All results below come from a machine-learned surrogate that estimates what the named method would give; none is a calculation or measurement. Some random noise has been added.

The binding energy (positive if they attract) (between neutral defects) obtained with ML-estimated HSE06 for Br on O's site next to Te on O's site in rutile GeO2 (P42/mnm) is -0.1 eV.
ML-estimated r2SCAN+rVV10 relaxed interfacial work of separation for tetragonal zirconia-structured ZrO2(001) coated with In(101), with 0.43 ML of fluorine at the boundary (remark: this method failed a lab check: a work of adhesion's change between two substrates): 0.73 J/m2.
Property: relaxed work of separation (impurity left on the energetically preferred surface); system: Rh(001) bonded to corundum-structured Al2O3(0001) with 8.2 atoms/nm² of nitrogen in between (remark: this method failed a lab check: a work of adhesion's change between two substrates); ML-estimated r2SCAN+rVV10 value: about 1.69 J/m2.
Evaluating the pairing energy (positive if bound) for neutral pair from neutral constituents for a Mn–Si defect pair (Mn_Ga–Si_N) in alpha-GaN with ML-estimated HSE06 gives 1.8 eV.
Property: pairing energy for neutral defects (positive = bound); system: the Mg–Y complex (Mg_Si–Y_Si) in zinc-blende Si0.5Ge0.5 (long-range-ordered alloy); ML-estimated HSE06 value: 0.6 eV.
Question: For an interstitial zinc atom located at the Si(111)/TiGe2 boundary (remark: an idealized interface), what is the segregation energy (energy change on moving the dopant from inside the semiconductor to its most stable interface site) in ML-estimated r2SCAN? Answer: about -2.1 eV.
We consider Co(0001) on Y2SiO5(-111) with 1/2 ML of hydrogen between them (remark: not checked against measurements), for which the ML-estimated r2SCAN relaxed work of separation (impurity left on the energetically preferred surface) is about 0.8 J/m2.
For the binding energy (positive if they attract) (between neutral defects) of a complex of an Au atom occupying an In lattice site and a Si atom occupying an In lattice site in CuAu-type InGaAs₂ (ordered mixed crystal), ML-estimated HSE06 yields about 0.8 eV.
The value we adopt for the ML-estimated r2SCAN+rVV10 work of adhesion (energy per area to part the interface into relaxed surfaces, leaving the impurity where the energy is lower) of the CoAl(110)/ε-TaN-structured TaN(11-20) boundary decorated with an amount of nitrogen equivalent to 0.29 ML (remark: this method has passed no lab check, and failed one on pairs that react) is 1.42 J/m2.
For the binding energy E<sub>b</sub> (neutral pair from neutral constituents, positive = bound) for the Cu-Nb pair (Cu<sub>i</sub>–Nb<sub>Ge</sub>) in Ge, the ML-estimated HSE06 value is 1.6 eV.
